Rough figures, taken from calculations and perturbed at random.

Result for Sb replacing Ge or Si at the interface between Si$_{0.5}$Ge$_{0.5}$ and the Si(111) substrate (sheet concentration of 1.95×10¹⁴ atoms/cm²) (remark: the alloy is an ordered stand-in), approximate HSE06 hybrid DFT level, energy relative to the main interface site (in place of Si, in the third atomic layer of Si): about -0.03 eV.
In the approximate r2SCAN meta-GGA description of an interfacial C_Ge or C_Si defect in the Ge/Si(110) heterostructure (sheet concentration of 1.59×10¹⁴ atoms/cm²), the energy relative to the main interface site (in place of Si, in the interior of Si) is about 0.10 eV.
Within approximate r2SCAN meta-GGA, the energy relative to the main interface site (in place of P, in the fourth atomic layer of InP) for Bi replacing As or P at the interface of In$_{0.5}$Ga$_{0.5}$As grown on InP(001) (sheet concentration of 1.43×10¹⁴ atoms/cm²) comes to about 0.09 eV.
At the approximate HSE06 hybrid DFT level, the energy relative to the main interface site (in place of As, in the second atomic layer of GaAs) for substitutional C on the As site at the In$_{0.25}$Ga$_{0.75}$As/GaAs(001) interface (sheet concentration of 1.56×10¹⁴ atoms/cm²) is 0.03 eV.
For Fe replacing Ga or In at the interface of In$_{0.5}$Ga$_{0.5}$P grown on GaAs(001) (sheet concentration of 1.56×10¹⁴ atoms/cm²), the approximate r2SCAN meta-GGA energy relative to the main interface site (in place of Ga, in the fourth atomic layer of GaAs) is 0.2 eV.
With approximate r2SCAN meta-GGA, the energy relative to the main interface site (in place of N, in the interior of AlN) for substitutional C on the N site at the AlN/GaN(0001) interface (sheet concentration of 2.85×10¹⁴ atoms/cm²) is 1.18 eV.
This section concerns B replacing Ge or Si at the interface between Si$_{0.5}$Ge$_{0.5}$ and the Si(110) substrate (sheet concentration of 1.19×10¹⁴ atoms/cm²) (remark: the alloy is an ordered stand-in), whose energy relative to the main interface site (in place of Si, in the interior of Si0.5Ge0.5) in approximate r2SCAN meta-GGA is about -0.09 eV.
